Estimated by a model fitted to DFT

α-Al2O3, C_Al-Cu_i complex / ML-predicted HSE06 / binding energy (positive if they attract) (between neutral defects) 5.49 eV
crystalline InGaZnO4, with Ga and Zn ordered in rows, Sc_Zn-W_In pair / ML-HSE06 (remark: shallow levels aren't counted) / transition level above valence band (+3/+2) 2.32 eV
HfZrO4 [Pc], Br on the O sublattice and a vacant O site side by side, an ordered alloy / surrogate HSE06 / binding energy evaluated at the host's own trapped hole's level -0.02 eV
tetragonal SrTiO3, Ta on the Sr site beside Na substituting for Sr / ML-HSE06 / reaction energy gain for Na_Sr(-1) + Ta_Sr(+2) → Na_Sr–Ta_Sr(+1) 0.02 eV
h-BN [P63/mmc], F on N's site next to Mg on B's site / surrogate HSE06 (remark: shallow levels aren't counted) / thermodynamic 0/-1 level above the valence band 4.18 eV
sinoite (Si2N2O), interstitial Ni paired with an interstitial F atom at nearest-neighbour distance / estimated HSE06 (remark: shallow levels aren't counted) / -1/-3 thermodynamic level (from VBM) 6.27 eV
SiC [P63mc], migration of interstitial arsenic, 4H, charge -1 / ML-predicted r2SCAN / diffusion barrier 1.9 eV
SiGe, ordered as zinc blende (the real alloy is random), B on Ge's site next to S on Si's site / ML-predicted HSE06 (remark: shallow levels aren't counted) / +1/0 charge-state transition energy above the VBM 0.7 eV
silicon, Co_i defect directly beside a single N atom replacing Si / ML-predicted HSE06 / binding energy of the neutral pair 1.74 eV
wurtzite GaN, complex of a single Hf atom replacing Ga and one As atom in place of a host N atom at nearest-neighbour separation / surrogate HSE06 / binding energy (positive if they attract) (between neutral defects) -0.17 eV
monoclinic HfO2, complex of Ag in place of one Hf atom and an In atom occupying a Hf site / ML-HSE06 / binding energy (attraction positive) for Ag_Hf(0) + In_Hf(0) → Ag_Hf–In_Hf(0) 0.82 eV
β-Ga2O3 [C2/m], Al_Ga-Fe_Ga complex / ML-estimated HSE06 / charge-neutral pair binding energy 0 eV
GaSb, Be interstitial with charge +2, zinc-blende / ML-r2SCAN / migration barrier 0.5 eV
Ge [Fd-3m], interstitial Cd atom in charge state +2, diamond-cubic / ML-HSE06 / long-range migration barrier 0.5 eV
diamond (C), Pd on the C sublattice as a nearest neighbour of substitutional S on the C site / ML-HSE06 (remark: shallow levels aren't counted) / ε(+1/0) above the valence band maximum 1.83 eV
2H-WS2, In on W's site next to a vacancy of S / surrogate HSE06 / binding energy evaluated at mid-gap 0.55 eV
cubic BAs [F-43m], Co_i interstitial next to a Co atom at an interstitial site / ML-predicted HSE06 / binding energy of the neutral pair 0.59 eV
bulk 2H-MoS2, Ba on Mo's site next to La on Mo's site / estimated HSE06 (remark: shallow levels aren't counted) / +1/0 level relative to the VBM 0.3 eV
zinc-blende InP, As substituting for In next to substitutional P on the In sublattice / ML-predicted HSE06 / binding energy (positive if they attract) (between neutral defects) 0.57 eV
bixbyite In2O3 [Ia-3], Ge on In's site next to P on In's site / ML-estimated HSE06 / complex binding energy for total charge +3 -0.09 eV
zircon, ZrSiO4, Sr_Zr-Ta_Zr pair / ML-HSE06 / binding energy (positive if they attract) (Sr_Zr(-2) + Ta_Zr(-1) → Sr_Zr–Ta_Zr(-3)) -0.4 eV
monoclinic ZrO2 [P21/c], S on O's site next to Sn on Zr's site / ML-HSE06 / binding energy at E_F = the host's own trapped hole's level 0.16 eV
In0.5Ga0.5As, with In and Ga in alternate (001) planes (the real alloy is mostly random), Sn_In-O_i complex / surrogate HSE06 / defect-pair binding energy for Sn_In(+1) + O_i(0) → Sn_In–O_i(+1) 0.07 eV
BeO, Cu in interstitial configuration in the -1 charge state, wurtzite / ML-r2SCAN / migration barrier 0.75 eV
beta-Si3N4, Hf_Si substitution next to a vacancy on the nitrogen site / surrogate HSE06 (remark: shallow levels aren't counted) / location of ε(+1/0) above the valence band edge 2.33 eV
zinc-blende AlAs, interstitial W atom in the +2 charge state / surrogate r2SCAN / migration barrier 1.46 eV
zinc-blende GaAs, O_As-Se_As complex / ML-predicted HSE06 (remark: shallow levels aren't counted) / energy of the +2/0 transition above the valence band top 0.54 eV
quartz-type GeO2, In_Ge substitutional defect and interstitial N side by side / surrogate HSE06 (remark: shallow levels aren't counted) / transition level for 0/-1 relative to the VBM 3.75 eV
TaN, W substituting N and migrating via a N vacancy, WC-type / ML-r2SCAN / migration barrier 4.88 eV
zinc-blende ZnSe, +2 state of the Fe interstitial / ML-r2SCAN / diffusion barrier 0.53 eV
Y2O3 [Ia-3], vacancy-mediated S_O (V_O partner) carrying total charge 0, bixbyite / ML-predicted r2SCAN / migration barrier 2.66 eV
anatase TiO2, Zr interstitial with charge +2 / ML-predicted r2SCAN / rate-limiting migration barrier 1.43 eV